Approximate values from a learned model for real and hypothetical materials:

Compound  Symmetry  System  Theory  Surface energy [J/m²]
rhombohedral Na6 Np1 O6  R-3, rhombohedral  (10-11) facet  ML-r2SCAN  0.62